Mg3SnO [Pm-3m], (210) surface, from the bulk band edges by ML-HSE → ionisation energy 3.91 eV
MnS4W [No. 187] by ML-r2SCAN+D4 → bulk elastic modulus 43.9 GPa
CrRuSnV2 [No. 62], vanadium–tin anti-site defect pair, charge: 0 by ML-r²SCAN → formation energy of a pair of neighbouring anti-site defects 0.96 eV
Cd3Li10O16Si3 [No. 121] by ML-r²SCAN → static k value 8.0
NdRbS2 [No. 166], Nd_i by ML-HSE (remark: further charges may be stable; 4f levels left out) → (+/0) thermodynamic transition level above the valence band edge 2.96 eV
junction between MgS1−xSex (x = 0.6875) and Al0.5Ga0.5As0.375Sb0.625 grown on InP(001) by ML-HSE06 + spin-orbit coupling (remark: this method failed a lab check) → electron barrier from MgS0.3125Se0.6875 into Al0.5Ga0.5As0.375Sb0.625 0.11 eV
Al0.1875Ga0.8125As/AlAs0.6875P0.3125 on GaAs(001) by ML-HSE06 + spin-orbit coupling (remark: this method failed a lab check) → electron barrier from Al0.1875Ga0.8125As into AlAs0.6875P0.3125 -0.19 eV
a-Ga0.7Ti0.3O1.65/ML WS2 insulator-semiconductor interface by ML-r2SCAN with hybrid band edges (remark: a learned potential made the glass; this method failed a lab check) → conduction band offset (Ga0.7Ti0.3O1.65 relative to WS2) 0.56 eV
amorphous Al18.1Si12.7Y10.3O40.6N18.3 by ML-r2SCAN+rVV10 (remark: a learned potential made the glass) → mass density (ρ) 3.63 g/cc
K2MnGeF6 [R-3] by ML-HSE → ε∞ 2.44
Br2HgO2Pb2 [No. 12], Cl_O, in the growth that favours it most by ML-r2SCAN with HSE06 band edges (remark: further charges may be stable) → defect formation energy with EF halfway between the VBM and CBM 1.35 eV
Ba4Sb2O(001)/TiS2(0001) heterojunction, coincidence cell 2 by ML-r2SCAN+rVV10 with HSE06 band edges → hole barrier from Ba4Sb2O into TiS2 0.42 eV
amorphous La18.6Al14Si6.2O61.2 by ML-r²SCAN (remark: a learned potential made the glass) → predicted bandgap energy with band tails included 4.25 eV
scandium tantalate [No. 13], Ta_i by ML-DD-RSH-CAM (remark: further charges may be stable) → (0/−) thermodynamic transition level above the valence band edge 5.70 eV
(100)-oriented Br2Ca3Nb4O12 surface [No. 15] by ML-r²SCAN → ionisation energy 7.71 eV
YPd2Al2 [I4/mmm] by ML-r²SCAN → ρ(300 K) 17.3 uOhm cm
AgCSc3 [No. 63] by ML-r²SCAN → bulk elastic modulus 88 GPa
(10-11)-oriented GeSbSc2 surface [No. 194] by ML-r2SCAN+rVV10 → specific surface energy 1.01 J m-2
PdPt4 [I4/m], (001) surface by ML-RPBE → ΔE_H (RPBE) -0.39 eV
amorphous lanthanum-germanium-antimony-selenium (16 at.% La, 39 at.% Ge, 25 at.% Sb and 20 at.% Se) by ML-r2SCAN+rVV10 (remark: a learned potential made the glass) → mass density (ρ) 5.66 g/cc
CsRaZn[B(OH)4]F4 [I-4], (130) surface by ML-r²SCAN → ionisation energy 6.14 eV
InLiPo2 [No. 33], lithium–indium anti-site defect pair, charge: 0 by ML-r²SCAN → formation energy of a pair of neighbouring anti-site defects 0.82 eV
AgGe2Rh5Zn4 [No. 71] by ML-r²SCAN → intraband plasma frequency 4.48 eV
MnV(PO4)2 [P21/m] by ML-r2SCAN+U (remark: without LO-TO splitting) → maximum zone-center phonon frequency (no LO-TO splitting) 1210 cm-1
(001)-oriented GaN5Zr3 surface [No. 8] by ML-r²SCAN → specific surface energy 1.25 J m-2
a-Al2O3 covered by Cr3Mo by ML-r²SCAN (remark: a learned potential made the glass; this method failed a lab check) → effective work function 4.03 eV
Re(0001) on TaB(101) (CrB structure) by ML-r2SCAN+rVV10 (remark: this method failed a lab check) → interfacial work of separation 4.94 J m-2
Ag3Al3La6S19Zr2 [No. 36] by ML-HSE → predicted electronic band gap 2.12 eV
Pd(111) on LiF(001) (rock salt structure) by ML-r2SCAN+rVV10 (remark: this method failed a lab check) → interfacial work of separation 0.48 J m-2
Be3SbZr [No. 148] by ML-r²SCAN → bulk elastic modulus 99 GPa
(105)-oriented In4LuO12Y3 surface [No. 107], from the bulk band edges by ML-HSE → ionisation energy 6.55 eV
Hg2O4Ti [No. 70], Ti_Hg by ML-DD-RSH-CAM (remark: further charges may be stable) → (+/0) thermodynamic transition level above the valence band edge 3.47 eV